At the ML-r²SCAN level, BaNb2MoO6 in Cmcm shows a static dielectric constant κ of 12.5.
According to ML-r²SCAN, CdBa2B6O12 in R-3 has a static dielectric constant κ of 7.7.
At the ML-r²SCAN and r²SCAN+rVV10 level, Al2Ag2SSe3 in C2 shows a static dielectric constant κ of 8.2.
According to ML-HSEsol, cadmium germanium phosphide (CdGeP2) in I-42d has a static dielectric constant κ of 12.2.
At the ML-r²SCAN+U and HSE06 level, FeVSbO6 in P42nm shows a static dielectric constant κ of 28.8.
At the ML-r²SCANh level, Cd3Li2O4 in C2/m shows a static dielectric constant κ of 13.4.
At the ML-r²SCAN level, GaCoMnTa in F-43m shows a static dielectric constant κ of 58.5.
At the ML-r²SCAN+U and PBEsol+U level, MnMgAg2O4 in P-1 shows a static dielectric constant κ of 12.8.